These calculated values have been blurred a little, so none is exact

At the approximate HSE06 level, F at a site normally held by O and an interstitial O atom on neighbouring sites in beta-Ga2O3 (C2/m) (remark: the host may rearrange around F_O–O_i(+2)) shows a stabilization energy of the pair in F_O(+1) + O_i(+1) → F_O–O_i(+2) of -0.39 eV.
At the approximate HSE06 level, the first-neighbour pair formed by an empty Y lattice site and the Zr_Y substitutional defect in cubic Y2O3 shows a binding energy (positive if they attract) (Zr_Y(+1) + v_Y(-3) → Zr_Y–v_Y(-2)) of 1.04 eV.
At the approximate HSE06 level, the C_O-Ti_Hf complex in m-HfO2 shows a transition level below conduction band (+2/-2) of 2.95 eV.
According to approximate HSE06, a complex of nitrogen at an oxygen site and tantalum at a hafnium site in HfZrO4 (Pc) (an ordered alloy) (remark: some electrons of N_O–Ta_Hf(-4) may be the host's own; some electrons of N_O–Ta_Hf(-5) may be the host's own; N_O–Ta_Hf(-5) may not be converged) has a thermodynamic charge transition level (-4/-5) from the valence band of 5.41 eV.
According to approximate HSE06, calcium on the aluminum site next to zinc at an aluminum site in w-AlN has a thermodynamic 0/-1 level above the valence band of 1.1 eV.
At the approximate HSE06 level, the P-on-C substitution immediately neighbouring substitutional Si on the C site in diamond shows a binding energy at E_F = mid-gap of -1.62 eV.
According to approximate HSE06, O substituting for P as a nearest neighbour of an empty Ga lattice site in zinc-blende GaP (F-43m) (remark: v_Ga can rearrange into a lower defect) has a complex binding energy for total charge 0 of 1.86 eV.
At the approximate r2SCAN level, mobile interstitial Si carrying total charge 0 in rhombohedral YOF (remark: In r2SCAN a form with the displaced host atom further from the guest, or the host further rearranged, lies up to 0.4 eV below the lowest compact form; In r2SCAN the search met a form with two or more host atoms on other elements' sites, 1.7 eV under the path's top) shows an energy barrier for diffusion (excluding formation) (within the (0 0 1) plane) of 0.91 eV.